Rough figures, taken from calculations and perturbed at random

beta-Si3N4 (P63/m), P on Si's site next to a vacancy of Si | approximate HSE06 (remark: P_Si–v_Si(-5) may not be converged; P_Si–v_Si can rearrange into a lower defect; v_Si(-4) may not be converged; v_Si can rearrange into a lower defect) | binding energy (energy released on pairing) for (P_Si–Vac_Si)^5- formed from P_Si^- + Vac_Si^4- -0.58 eV
zinc-blende SiGe, (As_Si + B_Ge) complex, ordered alloy structure | approximate HSE06 | binding energy (energy released on pairing) for (As_Si–B_Ge)^0 formed from As_Si^+ + B_Ge^- 0.03 eV
cubic diamond (C), (Be_C + Vac_C) complex | approximate HSE06 | binding energy (energy released on pairing) for (Be_C–Vac_C)^+ formed from Be_C^0 + Vac_C^+ 4.59 eV
alpha-quartz SiO2 (P3221, No. 154), (Sn_Si + Zr_Si) complex | approximate HSE06 | binding energy (energy released on pairing) for (Sn_Si–Zr_Si)^0 formed from Sn_Si^0 + Zr_Si^0 -0.36 eV